Estimates, from a fitted model

Table. ML-estimated bandgap [eV].
Cs0.15Tl0.85InS2 2.28
Cd0.08Zn0.92Cu2SiTe4 1.46
Tl4Bi2O5 2.00
Pb0.9Ag0.1Se 0.39
Fd-3m Mg(YS2)2 3.31
LiAl0.03Ga0.97S2 4.03
KIn0.75Al0.25Sn2S6 2.39
K2P1.4V0.6WO9 2.67
Cs2SnI4.09Br1.91 1.47
BaSrZnMoS6 1.94
C2/c Yb2SCl4 3.30
BiCuOBr0.3Se0.7 1.01
CeMgSbO 0.96
CaBi3TeO9 2.86
Li3GaP2 2.23
P2_1/c TeAsOs 0.68
Al16.8H18C7.2N6 3.79
Sr1.97Ca0.03ZnWO6 3.64
Hg4MgSe12Te2Yb6 1.23
Ba2SrWO6 3.65
AgK3Se8Si3 2.46
TlAlS2 2.74
AsH9PdC3Cl2 3.29
Fe0.1Mn1.9AsHO5 3.37
ErGeTeS3 1.85
Na4Ag2Se3 2.02
Cs2Ge(PSe3)2 1.88
NdAsSe 0.92
CsBi0.5As0.5Se2 1.17
K3ZrO4 4.47
Cd0.49Sr0.51O 3.01
InBiS3 1.39